Properties predicted by machine learning for possibly hypothetical materials.

| Formula | Symmetry | Functional | Result |
|---|---|---|---|
| RbIn3Br4 | P-1 | ML-r2SCAN+rVV10 | mh* 0.69 mₑ |
| tetragonal LaAlInNO₃ | I4mm, No. 107 | ML-r2SCAN meta-GGA | mh* 0.91 mₑ |
| monoclinic BaNbF₇ | P2₁/c, No. 14 | ML-r2SCAN meta-GGA | mh* 18.8 mₑ |
| tetragonal MgW₂O₆ | P4₂/mnm, No. 136 | ML-r2SCAN, averaged at 300 K, over all directions | direction-averaged hole mass 4.6 mₑ |
| trigonal ordered CSe₀.₅S₀.₅ | P3̄m1, No. 164 | ML-r2SCAN+rVV10 | mh* 1.13 mₑ |
| orthorhombic Mg₂CdF₆ | Pbcn, No. 60 | ML-r2SCAN+rVV10 | mh* 8.5 mₑ |
| monoclinic TlPbO(AsO₄) | C2/c, No. 15 | ML-r2SCAN meta-GGA | mh* 1.87 mₑ |
| InAlF6 | R-3 | ML-r2SCAN meta-GGA | mh* 8.6 mₑ |
| monoclinic MgAlCl₅ | C2/c, No. 15 | ML-r2SCAN+rVV10 | mh* 4.7 mₑ |
| trigonal Ca₄SnTe₅ | P31c, No. 159 | ML-r2SCAN+rVV10 | mh* 0.47 mₑ |
| C8H15NBr2 | P-1 | ML-r2SCAN+rVV10 | mh* 7.1 mₑ |
| Cs3PaBa2S6 | C2/m | ML-r2SCAN+rVV10 | mh* 2.82 mₑ |
| monoclinic Ag₁₈Br₁₀Cl₅F₃ | P2₁/c, No. 14 | ML-r2SCAN meta-GGA | mh* 1.78 mₑ |
| orthorhombic Ba₂LaZr₃AsO₈ | Pmma, No. 51 | ML-r2SCAN meta-GGA | mh* 0.77 mₑ |
| orthorhombic Cu₃B₆O₁₂·Au₂O | Fdd2, No. 43 | ML-r2SCAN meta-GGA | mh* 9.2 mₑ |
| C14H16N2OPd | P-1 | ML-r2SCAN+rVV10 | mh* 10.6 mₑ |
| RbCoCuF6 | Imma | ML-r2SCAN+U | mh* 5.8 mₑ |
| triclinic LiYb₂Cl₇ | P1, No. 1 | ML-r2SCAN meta-GGA | mh* 6.8 mₑ |
| monoclinic Cs₃KTl₄Cr₄S₁₆ | P2₁, No. 4 | ML-r2SCAN meta-GGA | mh* 5.1 mₑ |
| monoclinic Zr₇MnSi₃W₆O₃₄ | C2/m, No. 12 | ML-r2SCAN meta-GGA | mh* 9.6 mₑ |
| tetragonal LiCeTiO₄ | P4/nmm, No. 129 | ML-r2SCAN+U | mh* 9.6 mₑ |
| trigonal CaZnTe₂ | P3m1, No. 156 | ML-r2SCAN+rVV10 | mh* 0.72 mₑ |
| Na3Ta7O19 | P63/m | ML-r2SCAN meta-GGA | mh* 3.4 mₑ |
| monoclinic CrNi₂GeO₆ | C2/c, No. 15 | ML-r2SCAN+U | mh* 4.6 mₑ |